Estimates for ideal, clean interfaces

Task: estimate the surrogate r2SCAN+rVV10 result for cubic CoGa(110) on a cubic TaIr₃(111) substrate.
Answer: separation work 4.11 J/m^2

Q: What does surrogate r2SCAN+rVV10 give for monoclinic Co₂Al₉(001) on a tetragonal CdSiAs₂(101) substrate (remark: this method failed a lab check: work of separation)?
A: The separation work is 1.24 J/m^2.

Q: What does surrogate r2SCAN+rVV10 give for D03 LaMg₃(111) on a hexagonal Hf₂S(0001) substrate?
A: The separation work is 2.41 J/m^2.

Task: estimate the surrogate r2SCAN+rVV10 result for Li(110) on Al-ended Nb2AlC(0001) (211 MAX structure) (remark: this method has passed no lab check, and failed one on pairs that react).
Answer: ideal work of separation (W_sep) 2.07 J/m^2

Task: estimate the surrogate r2SCAN+rVV10 result for hexagonal Co(0001) on a trigonal La₂O₂S(0001) substrate (remark: this method failed a lab check: work of separation).
Answer: separation work 1.06 J/m^2

Q: What does surrogate r2SCAN+rVV10 give for face-centered cubic Al(111) on a cubic Mo₃Ga(100) substrate?
A: The separation work is 4.11 J/m^2.

Task: estimate the surrogate r2SCAN+rVV10 result for face-centered cubic Al(110) on a rhombohedral RhF₃(10-14) substrate (remark: this method failed a lab check: work of separation).
Answer: separation work 3.75 J/m^2

Q: What does surrogate r2SCAN+rVV10 give for hexagonal MoC(10-10) on an orthorhombic SrCaGe(001) substrate (remark: this method failed a lab check: work of separation)?
A: The separation work is 1.93 J/m^2.

Q: What does surrogate r2SCAN+rVV10 give for P-3m1 TiSe2(0001) on Pnma BaCO3(001) (remark: this method failed a lab check: work of separation)?
A: The separation work is 0.31 J/m^2.

Q: What does surrogate r2SCAN+rVV10 give for tetragonal NbPd₃(101) on a monoclinic Ir₄Si₅(001) substrate?
A: The separation work is 4.21 J/m^2.

Task: estimate the surrogate r2SCAN+rVV10 result for tetragonal Hf₃Si₂(111) on a trigonal Pr₂O₂S(01-11) substrate (remark: this method failed a lab check: work of separation).
Answer: separation work 1.7 J/m^2

Q: What does surrogate r2SCAN+rVV10 give for P-Ti₃AlC(110) on a hexagonal SrAgP(10-10) substrate (remark: this method failed a lab check: work of separation)?
A: The separation work is 2.17 J/m^2.

Task: estimate the surrogate r2SCAN+rVV10 result for trigonal PtSe₂(0001) on a cubic GaN(100) substrate (remark: this method failed a lab check: work of separation).
Answer: separation work 1.24 J/m^2

Task: estimate the surrogate r2SCAN+rVV10 result for P63/mmc Ti2GaN(0001) on Fm-3m Th(111).
Answer: separation work 3.12 J/m^2

Q: What does surrogate r2SCAN+rVV10 give for Fm-3m PbSe(110) on C2/m BaBiO3(10-1)?
A: The separation work is 0.76 J/m^2.

Task: estimate the surrogate r2SCAN+rVV10 result for the Nb₂O₅(110)/Sb(0001) interface (remark: this method failed a lab check: a work of adhesion's change between two substrates).
Answer: ideal work of separation (W_sep) 0.36 J/m^2

Task: estimate the surrogate r2SCAN+rVV10 result for hexagonal Co(0001) on a cubic CoSi₂(111) substrate.
Answer: separation work 4.01 J/m^2

Q: What does surrogate r2SCAN+rVV10 give for orthorhombic SnWO₄(010) on a monoclinic Ta₂O₅(100) substrate?
A: The separation work is 0.55 J/m^2.

Task: estimate the surrogate r2SCAN+rVV10 result for orthorhombic PdGe(111) on a monoclinic Nb₂Se₃(10-1) substrate.
Answer: separation work 1.06 J/m^2

Q: What does surrogate r2SCAN+rVV10 give for monoclinic Nb₂Se(001) on an orthorhombic FeSe₂(010) substrate (remark: this method failed a lab check: work of separation)?
A: The separation work is 0.82 J/m^2.

Task: estimate the surrogate r2SCAN+rVV10 result for the MgTiO₃(0001)/Zn(0001) interface (remark: this method failed a lab check: a work of adhesion's change between two substrates).
Answer: ideal work of separation (W_sep) 0.71 J/m^2

Task: estimate the surrogate r2SCAN+rVV10 result for cubic YZn(100) on a hexagonal NbSe₂(0001) substrate.
Answer: separation work 2.88 J/m^2

Task: estimate the surrogate r2SCAN+rVV10 result for P213 FeSi(110) on Fm-3m BaF2(110).
Answer: separation work 0.67 J/m^2

Q: What does surrogate r2SCAN+rVV10 give for face-centered cubic Pd(100) on a rhombohedral RbDyO₂(10-11) substrate (remark: this method failed a lab check: work of separation)?
A: The separation work is 1.01 J/m^2.